Estimated by a model fitted to DFT

At the surrogate r²SCAN+rVV10 level, Mo₂C(101)/ZnTe(110) (remark: this method failed a lab check: work of separation) shows a work of separation of 1.9 J/m².
At the surrogate r²SCAN+rVV10 level, BiTi₈O₇(010)/cubic La(100) shows a work of separation of 2.3 J/m².